Na3 Np2 Pa1 S6 in #12
functional: ML-r2SCAN+rVV10
E_f: -1.8 eV per atom